Machine-learning estimates, not calculations

surrogate DFT-HSE06 gives interstitial Cu next to interstitial O in alpha-quartz SiO2 in P3221 (remark: shallow levels aren't counted) a (2+/1+) level's depth below the conduction band minimum of 7.04 eV. ML-predicted DFT-HSE06 gives Y on Hf's site next to a vacancy of Hf in monoclinic HfO2 in P21/c (remark: shallow levels aren't counted) a (0/1-) level's depth below the conduction band minimum of 4.58 eV. ML-DFT-HSE06 gives an In_Zr-Re_Zr pair in monoclinic zirconium oxide in No. 14 (remark: shallow levels aren't counted) a (0/1-) level's depth below the conduction band minimum of 1.31 eV. ML-predicted DFT-HSE06 predicts that a Re_Ge-F_i pair in zinc-blende Si0.5Ge0.5 in No. 216 (compositionally ordered alloy) (remark: shallow levels aren't counted) has a (2+/1+) level's depth below the conduction band minimum of 0.84 eV. surrogate DFT-HSE06 gives an Al_Ti-S_O pair in rutile titania in No. 136 (remark: shallow levels aren't counted) a (7+/5+) level's depth below the conduction band minimum of 2.8 eV. ML-predicted DFT-HSE06 predicts that Ge on Al's site next to Sn on Al's site in α-Al2O3 in R-3c (remark: shallow levels aren't counted) has a (2-/4-) level's depth below the conduction band minimum of 0.18 eV. ML-DFT-HSE06 gives a Ge_W-Na_i pair in tungstenite (tungsten disulphide) in No. 194 (remark: shallow levels aren't counted) a (0/1-) level's depth below the conduction band minimum of 1.35 eV. surrogate DFT-HSE06 gives C on Te's site next to P on Te's site in ZnTe in F-43m (remark: shallow levels aren't counted) a (1-/3-) level's depth below the conduction band minimum of 1.56 eV. ML-predicted DFT-HSE06 predicts that F on O's site next to P on Sc's site in cubic Sc2O3 in Ia-3 (remark: shallow levels aren't counted) has a (1-/3-) level's depth below the conduction band minimum of 0.79 eV. ML-estimated DFT-HSE06 predicts that W on La's site next to interstitial La in hexagonal La2O3 in P-3m1 (remark: shallow levels aren't counted) has a (1-/2-) level's depth below the conduction band minimum of 0.59 eV. ML-DFT-HSE06 predicts that an As_O-Cu_i pair in bixbyite indium sesquioxide (remark: shallow levels aren't counted) has a (2+/1+) level's depth below the conduction band minimum of 1.13 eV. ML-DFT-HSE06 gives Re on Zn's site next to a vacancy of O in InGaZnO4 in P2/m (an ordered alloy) (remark: shallow levels aren't counted) a (2+/1+) level's depth below the conduction band minimum of 0.41 eV.